Compound	Theory	Remark	Ideal work of separation [J m⁻²]
I4/mmm MoSi$_2$(001)/F$\bar{4}$3m InSb(110) stack	ML-r2SCAN+rVV10	this method failed a lab check	1.3
Cmcm CsCuO(110) on R-3c Al2O3(0001)	ML-r2SCAN+rVV10	this method failed a lab check	1.2
C2/m As$_2$Te$_3$(001)/Fm$\bar{3}$m Pd(110) stack	ML-r2SCAN+rVV10	this method failed a lab check	2.9
I4$_1$/amd Sn(110)/P4/mmm TiAlN$_2$(001) [rock salt (100)] stack	ML-r2SCAN+rVV10	this method failed a lab check	1.5
Pm-3m PbTiO3(100) on R-3 MgPdF6(01-12)	ML-r2SCAN+rVV10	this method failed a lab check	0.8
I4$_1$md NbP(001)/Ia$\bar{3}$ In$_2$O$_3$(100) stack	ML-r2SCAN+rVV10	this method failed a lab check	3.2
F$\bar{4}$3m GaP(111)B/P$\bar{1}$ Mg$_2$V$_2$O$_7$(001) stack	ML-r2SCAN+rVV10	this method failed a lab check	0.7
P2$_1$/c ZrO$_2$(110)/Fm$\bar{3}$m BaO(100) stack	ML-r2SCAN+rVV10	this method failed a lab check	1.3
P6/mmm SrPd$_5$(10$\bar{1}$0)/P6$_3$/mmc Zr$_2$InN(0001) stack	ML-r2SCAN+rVV10	this method failed a lab check	5.2
Fm$\bar{3}$m YSb(100)/Pm$\bar{3}$m CsPbCl$_3$(110) stack	ML-r2SCAN+rVV10	this method failed a lab check	0.6
Fm-3m Ag(111) on R-3m KBiS2(10-14)	ML-r2SCAN+rVV10	this method failed a lab check	0.8
I$\bar{4}$2d MgGeP$_2$(100)/C2/m SrBi$_2$O$_4$(100) stack	ML-r2SCAN+rVV10	this method failed a lab check	0.6